These calculated values have been blurred a little, so none is exact.

The approximate r2SCAN (VASP, relaxed) result for the electron barrier height shift of B for Si in plane 5 (site 1, with 4 Si as neighbours) at a contact of amorphous Ti0.50Si0.50 on Si, sample 14 is about 0.83 eV.
For interstitial Cu at the Al$_{0.25}$Ga$_{0.75}$N/GaN(0001) interface (2.85×10¹⁴ atoms/cm²), approximate HSE06 gives the interstitial site energy in the bulk-like region of Al$_{0.25}$Ga$_{0.75}$N, referenced to the main interfacial site as about 0.10 eV.
For As on Si's site next to S on Si's site in diamond cubic Si (Fd-3m), the pair binding energy (As$_{Si}^{•}$ + S$_{Si}^{×}$ + e⁻ ⇌ (As$_{Si}$-S$_{Si}$)$^{×}$, positive if bound) expected from approximate HSE06 is 1.33 eV.
Q: What is the approximate HSE06 band offset shift (In$_{0.5}$Ga$_{0.5}$P − GaAs) for Ga- or In-site B at the In$_{0.5}$Ga$_{0.5}$P-on-GaAs(001) interface (1.56×10¹⁴ atoms/cm²)? A: 0.0 eV.
Next is a defect pair of a H interstitial and substitutional S on the O site in alpha-quartz SiO$_{2}$ (P3$_{2}$21, #154), where approximate HSE06 puts the metastable trap level E$_{t}$ − E$_{v}$ (+1/0) at about 5.94 eV.
